These calculated values have been blurred a little, so none is exact

GaN, B(Ga)-F(N) pair; approximate HSE06; transition level above valence band (+2/0) 2.71 eV
monoclinic ZrO2, N(O)-Vac(O) pair; approximate HSE06 (remark: N_O–v_O(+6) may not be converged); binding energy (positive if they attract) (N_O(+4) + v_O(+2) → N_O–v_O(+6)) -0.58 eV
rutile GeO2 (P42/mnm), N on O's site next to interstitial H; approximate HSE06 (remark: N_O–H_i(+6) can rearrange into a lower defect; N_O–H_i(+6) may not be converged; the host may rearrange around N_O–H_i(+6); N_O(+5) can rearrange into a lower defect; N_O(+5) may not be converged; the host may rearrange around N_O(+5)); binding energy (positive if they attract) (N_O(+5) + H_i(+1) → N_O–H_i(+6)) -1.1 eV
ordered Hf0.5Zr0.5O2 (No. 7), Ta(Hf)-H(i) pair, modeled as an ordered alloy; approximate HSE06; binding energy (positive if they attract) (Ta_Hf(0) + H_i(-1) → Ta_Hf–H_i(-1)) 0.24 eV
ferroelectric orthorhombic HfO2, Ti(Hf)-Vac(Hf) pair; approximate HSE06 (remark: the host may rearrange around Ti_Hf–v_Hf(0); Ti_Hf–v_Hf can rearrange into a lower defect; v_Hf(0) can rearrange into a lower defect; the host may rearrange around v_Hf(0); v_Hf can rearrange into a lower defect); binding energy (positive if they attract) (between neutral defects) 0.54 eV
InGaZnO4 (No. 10), F(O)-N(O) pair, modeled as an ordered alloy; approximate HSE06; binding energy (positive if they attract) (between neutral defects) 1.7 eV
InP, C(P)-P(In) pair; approximate HSE06; transition level above valence band (0/-1) 1.07 eV
β-Ga2O3 (C2/m), N on O's site next to N on O's site; approximate HSE06; binding energy (positive if they attract) (N_O(+1) + N_O(+1) → N_O–N_O(+2)) 2.67 eV